Machine-learning estimates, not calculations

According to estimated r²SCAN+rVV10, AgMg(110)/HfN(001) (rock salt structure) (remark: this method has passed no lab check, and failed one on pairs that react) has a W_sep of 1.76 J/m^2.
At the estimated r²SCAN+rVV10 level, I4/mmm Y2BiO2(101) on Fm-3m Tl2PtCl6(110) (remark: this method failed a lab check: work of separation) shows a W_sep of 1.53 J/m^2.
According to estimated r²SCAN+rVV10, BaSnO3(100) with a Zn3P2(001) overlayer has a W_sep of 1.09 J/m^2.
According to estimated r²SCAN+rVV10, GaP(100) with a PaN(100) overlayer (remark: this method failed a lab check: work of separation) has a W_sep of 1.94 J/m^2.
At the estimated r²SCAN+rVV10 level, Pm-3m YZn(100) on Fm-3m RbCl(100) (remark: this method failed a lab check: work of separation) shows a W_sep of 0.28 J/m^2.
According to estimated r²SCAN+rVV10, CaGa4O7(100) with a LaZn5(0001) overlayer (remark: this method failed a lab check: work of separation) has a W_sep of 2.26 J/m^2.
According to estimated r²SCAN+rVV10, AlInP2(112) [zincblende (110)] with a LaRh(001) overlayer (remark: this method failed a lab check: work of separation) has a W_sep of 2.14 J/m^2.
At the estimated r²SCAN+rVV10 level, trigonal SiO2(10-11) with a Th(100) overlayer (remark: this method failed a lab check: work of separation) shows a W_sep of 2.76 J/m^2.